# Estimates from a network trained on simulations

GaSe (space group P-6m2), As on Se's site; ML-r2SCAN+rVV10 with HSE06 band edges (remark: further charges may be stable); charge-state transition level (0/−) under the CBM 1.74 eV
CaBi2Ta2O9 (calcium bismuth tantalate) (space group Aea2, #41), (100) slab; ML-r²SCAN; predicted surface gap 2.93 eV
Ba2La3Y10Sn5Pd20 (space group R-3m, #166); ML-r²SCAN; Re εr at 633 nm wavelength -1.6
La2Y2Sb2Se9 (space group P-1, #2); ML-r2SCAN shifted to the HSE06 gap; coefficient of direct absorption for 589 nm light 4.1 per μm
Rh(111) deposited on CaF2(111); ML-r2SCAN+rVV10 (remark: this method failed a lab check); wetting angle θ 143 degrees
Sr(H2AsO2)2 (space group C2/c, #15); ML-r²SCAN; band gap Eg neglecting spin-orbit coupling (r2SCAN) 4.85 eV
InAl2P3 (space group Cc), Mg on Al's site, in the growth that favours it most; ML-r2SCAN with HSE06 band edges (remark: further charges may be stable); ΔEf(q = -1) with the Fermi energy at the VBM 1.75 eV
Cr7Ge (space group Pmma, #51); ML-r²SCAN; intensity reflection coefficient at 633 nm 52.2 %
Y8Ge3S4Se (space group R-3m, #166); ML-r2SCAN+rVV10; energy of the lowest plasmon mode 16.6 eV
K2Li2HfS4 (space group C2/c, #15); ML-r²SCAN; n-type DOS effective mass 1.29 m_e
LiYNbN3 (space group C2/c, #15); ML-r²SCAN; predicted smallest valence-to-conduction band separation at the same k-point 1.45 eV
tetragonal FeNi(001)/C15 HfMo2(111) interface; ML-r2SCAN+rVV10; contact potential difference Φ(FeNi) − Φ(HfMo2) 0.01 eV
Hf3Ni12Sn (space group P4/mmm); ML-r²SCAN; formation enthalpy with spin-orbit coupling -0.40 eV/atom
Ag2ZnScF7 (space group Imm2, #44); ML-r2SCAN + spin-orbit coupling; spin splitting ΔCB 0.0 meV
Mn2AgGa9 (space group Pc); ML-r²SCAN; ρ × λ (worst axis) 41.0 ×10⁻¹⁶ Ω m²
Sc6NiSi2S14 (space group P3, #143); ML-r²SCAN; energy offset ΔE to the next same-spin valence band 0.008 eV
K8Si15H28C15O2 (space group P4mm, #99); ML-r2SCAN+rVV10; hole density-of-states effective mass 4.0 m_e
Fe4Mn2Lu (space group Fd-3m, #227); ML-r²SCAN; log-log slope of magnetic moment versus volume 0.71
Ni3Pt (space group Cmmm, #65); ML-r²SCAN; ρ × λ (worst axis) 7.4 ×10⁻¹⁶ Ω m²
Y5PtPd4 (space group P4/mmm, #123); ML-r²SCAN; energy of the lowest plasmon mode 11.0 eV
Ba3Ag3Ga8 (space group Immm, #71); ML-r²SCAN; C66 35.6 GPa
Cu2VO3(PO4) (space group Fdd2); ML-r2SCAN+U; modulus of hydrostatic compression 86 GPa
Mg6RePd5Ru3Rh (space group Cmmm, #65); ML-r²SCAN; imaginary part of the relative permittivity at 633 nm 24.4
Sc2Hf2SeSb (space group I4mm, #107); ML-r²SCAN; intensity reflection coefficient at 450 nm 39.3 %